# Properties predicted by machine learning for materials that may not exist

Within ML-r2SCAN meta-GGA, cubic Ca4 Rh7 Sb6 in Im-3m, cubic is found to have an estimated band gap of 0.0 eV.